Estimates for ideal, clean interfaces

crystal	functional	remark	result
WB(001) deposited on ScSe(100)	estimated r2SCAN+rVV10	-	work of separation (WoS) 2.13 J/m2
Cmcm CrB(021) on Pbcn FeAl3Si2(110)	estimated r2SCAN+rVV10	-	work of separation (WoS) 4.66 J/m2
Cmcm NiB(111) on Fm-3m YH2(110)	estimated r2SCAN+rVV10	-	work of separation (WoS) 2.22 J/m2
La(111)/CuAl2-type W2B(101)	estimated r2SCAN+rVV10	this method has passed no lab check, and failed one on pairs that react	interfacial cleavage energy 3.39 J/m2
Pm-3m YbIn(111) on Cmcm TiSi2(001)	estimated r2SCAN+rVV10	-	work of separation (WoS) 1.99 J/m2
Nb(100) deposited on YPtSb(100)	estimated r2SCAN+rVV10	this method failed a lab check: work of separation	work of separation (WoS) 2.71 J/m2
TaSi2(0001) deposited on KInTe2(100)	estimated r2SCAN+rVV10	this method failed a lab check: work of separation	work of separation (WoS) 1.2 J/m2
NaLuS2(0001) deposited on In6S7(101)	estimated r2SCAN+rVV10	-	work of separation (WoS) 0.64 J/m2
PdSi(111) deposited on TaNi2(001)	estimated r2SCAN+rVV10	-	work of separation (WoS) 4.04 J/m2
TiRe(111) deposited on SrPd2(111)	estimated r2SCAN+rVV10	-	work of separation (WoS) 2.58 J/m2
Cmcm NbB(010) on P6/mmm TaB2(0001)	estimated r2SCAN+rVV10	-	work of separation (WoS) 5.14 J/m2
PtIn2(110) deposited on BaZnF4(110)	estimated r2SCAN+rVV10	this method failed a lab check: work of separation	work of separation (WoS) 0.68 J/m2
R3m GeTe(11-20) on Ama2 Sr2SnS4(100)	estimated r2SCAN+rVV10	-	work of separation (WoS) 0.49 J/m2
AlGaN2(010) [wurtzite (10-10)] deposited on IrF3(10-11)	estimated r2SCAN+rVV10	-	work of separation (WoS) 1.81 J/m2
Tb(10-10) deposited on VTc(100)	estimated r2SCAN+rVV10	-	work of separation (WoS) 4.09 J/m2
I4/mmm In(110) on Im-3m Ta(100)	estimated r2SCAN+rVV10	-	work of separation (WoS) 3.03 J/m2
Cmcm SrSn(111) on Pm-3m VIr3(110)	estimated r2SCAN+rVV10	-	work of separation (WoS) 3.21 J/m2
P63/mmc Hf(10-10) on R-3m As(0001)	estimated r2SCAN+rVV10	-	work of separation (WoS) 2.85 J/m2
Ti3B4(001) deposited on AuSn(10-10)	estimated r2SCAN+rVV10	-	work of separation (WoS) 2.67 J/m2
LiGa(111) deposited on Sr(0001)	estimated r2SCAN+rVV10	-	work of separation (WoS) 1.15 J/m2
ScAl3(111) deposited on PdTe(10-10)	estimated r2SCAN+rVV10	-	work of separation (WoS) 1.69 J/m2
YGe(001) deposited on Mg4Ta2O9(0001)	estimated r2SCAN+rVV10	this method failed a lab check: work of separation	work of separation (WoS) 0.99 J/m2
Au(111) deposited on V3Sn(100)	estimated r2SCAN+rVV10	-	work of separation (WoS) 2.92 J/m2
YZn(110) deposited on rhombohedral Ga2O3(0001)	estimated r2SCAN+rVV10	this method failed a lab check: work of separation	work of separation (WoS) 2.69 J/m2
Fm-3m CoSi2(110) on Fm-3m KCl(110)	estimated r2SCAN+rVV10	this method failed a lab check: work of separation	work of separation (WoS) 0.45 J/m2
Pm-3m FeNi3(100) on Pnma BaCu2S2(001)	estimated r2SCAN+rVV10	this method failed a lab check: work of separation	work of separation (WoS) 2.9 J/m2
Ag(111)/niobium monoxide-type NbO(110)	estimated r2SCAN+rVV10	this method has passed no lab check, and failed one on pairs that react	interfacial cleavage energy 2.11 J/m2
Al3Sc(111)/fluorite-type CaF2(110)	estimated r2SCAN+rVV10	this method failed a lab check: a work of adhesion's change between two substrates	interfacial cleavage energy 0.58 J/m2
C2/m TaAs2(20-1) on Pnma Co2Si(101)	estimated r2SCAN+rVV10	-	work of separation (WoS) 3.24 J/m2
P-3m1 HfS2(0001) on Immm Sr2PdO3(001)	estimated r2SCAN+rVV10	-	work of separation (WoS) 0.58 J/m2
Im-3m V(100) on P42/mnm MnF2(110)	estimated r2SCAN+rVV10	this method failed a lab check: work of separation	work of separation (WoS) 2.02 J/m2
CuSbS2(001) deposited on BeSe(111)A	estimated r2SCAN+rVV10	-	work of separation (WoS) 0.63 J/m2